Estimates, from a fitted model

# ML-estimated band gap [electronvolts]; ML-estimated bulk modulus B [gigapascals]; ML-estimated highest zone-center phonon frequency [cm⁻¹]
Nd0.97Gd0.03TaO4: 4.80 161 810
KNd2Ag3Te5: 1.22 36.8 165
ordered Cd$_{0.4}$Hg$_{0.4}$Zn$_{0.2}$O: 2.14 91 669
Cs$_2$LiLaI$_6$: 4.20 12.7 179
Ge$_{0.9}$Si$_{0.1}$O$_2$: 5.14 63 1023
CsEr0.04Y0.96CdSe3: 2.52 25.3 226
BaTi$_3$Sc$_2$O$_{10}$: 3.31 134 843
Na$_3$NbSe$_4$: 2.40 22.0 299
Fe$_{0.952}$Nb$_{0.048}$O: 1.27 159 480
Co$_{0.679}$Pt$_{0.291}$S$_2$: 0.51 96 408
AsGeNaSe$_4$: 1.91 19.4 315
Eu$_2$As$_2$O$_5$: 2.07 64 681
Cd$_{0.6}$Ba$_{1.4}$SmInSe$_5$: 2.21 41.7 239
InCd$_2$SbI$_4$: 1.98 19.5 168
NaZn$_2$GaO$_4$: 3.63 102 667
RbCsPb$_3$C$_3$O$_9$F$_2$: 4.19 42.9 1457